Machine-learning estimates, not calculations

IrGe(101) deposited on Pt(110) was studied in ML-predicted r2SCAN+rVV10, where its W_sep equals 3.72 J/m2.
Ba₂NF(011̄2) deposited on Cs₂TeBr₆(111) was studied in ML-predicted r2SCAN+rVV10, where its W_sep equals 0.44 J/m2.
Within ML-predicted r2SCAN+rVV10, Ga(010) in contact with Pb-terminated tetragonal perovskite-type PbTiO₃(100) (remark: this method failed a lab check: a work of adhesion's change between two substrates) is found to have a W_sep of 0.55 J/m2.
LaSn₃(111) deposited on MgGeP₂(100) was studied in ML-predicted r2SCAN+rVV10 (remark: this method failed a lab check: work of separation), where its W_sep equals 1.24 J/m2.
Within ML-predicted r2SCAN+rVV10, Pm-3m YPd3(110) on I4/mmm Pr2O2Te(103) (remark: this method failed a lab check: work of separation) is found to have a W_sep of 1.74 J/m2.
Within ML-predicted r2SCAN+rVV10, Li(100) deposited on ScB₁₂(100) is found to have a W_sep of 2.72 J/m2.
I41md TaAs(103) on P6/mmm YSi2(10-10) was studied in ML-predicted r2SCAN+rVV10, where its W_sep equals 1.57 J/m2.
Within ML-predicted r2SCAN+rVV10, VNi₃(001) deposited on YSe(100) is found to have a W_sep of 2.19 J/m2.
InSiTe₃(0001) deposited on BaSiF₆(112̄0) was studied in ML-predicted r2SCAN+rVV10, where its W_sep equals 0.21 J/m2.
Within ML-predicted r2SCAN+rVV10, TbHg(110) deposited on AgInS₂(101) (remark: this method failed a lab check: work of separation) is found to have a W_sep of 2.06 J/m2.
Within ML-predicted r2SCAN+rVV10, TmAu(100) deposited on Mg₂Sn(110) (remark: this method failed a lab check: work of separation) is found to have a W_sep of 1.88 J/m2.
Fddd TiGe2(111) on Cmcm AgCuS(010) was studied in ML-predicted r2SCAN+rVV10 (remark: this method failed a lab check: work of separation), where its W_sep equals 1.21 J/m2.
P-3m1 Ge2As2Te5(0001) on P-3m1 SnS2(0001) was studied in ML-predicted r2SCAN+rVV10, where its W_sep equals 0.25 J/m2.
Within ML-predicted r2SCAN+rVV10, Cu₂ZnGeS₄(001) deposited on La₃TaO₇(100) is found to have a W_sep of 1.18 J/m2.
Within ML-predicted r2SCAN+rVV10, AlGaN₂(100) [wurtzite (11-20)] deposited on MgPdF₆(011̄2) is found to have a W_sep of 2.24 J/m2.
TiB(001) deposited on tetragonal BaTiO₃(100) was studied in ML-predicted r2SCAN+rVV10 (remark: this method failed a lab check: work of separation), where its W_sep equals 2.99 J/m2.
Within ML-predicted r2SCAN+rVV10, Mn₅Ge₃(101̄0) deposited on Mo(110) is found to have a W_sep of 3.73 J/m2.
Within ML-predicted r2SCAN+rVV10, tetragonal YSi₂(001) deposited on Ta(100) is found to have a W_sep of 4.4 J/m2.
Within ML-predicted r2SCAN+rVV10, NiMnSb(111) deposited on Sc₅Ge₃(0001) is found to have a W_sep of 2.65 J/m2.
Fe₄N(110) deposited on BaPdS₂(110) was studied in ML-predicted r2SCAN+rVV10 (remark: this method failed a lab check: work of separation), where its W_sep equals 1.59 J/m2.
Within ML-predicted r2SCAN+rVV10, LaNi₂(111) deposited on NbSb₂(001) is found to have a W_sep of 2.39 J/m2.
Within ML-predicted r2SCAN+rVV10, NdGa₂(0001) deposited on BiF₃(101) (remark: this method failed a lab check: work of separation) is found to have a W_sep of 3.7 J/m2.
Within ML-predicted r2SCAN+rVV10, Cs(100) deposited on SrSe(100) (remark: this method failed a lab check: work of separation) is found to have a W_sep of 0.24 J/m2.
CaMg₂Bi₂(0001) deposited on SrSnO₃(010) was studied in ML-predicted r2SCAN+rVV10, where its W_sep equals 2.05 J/m2.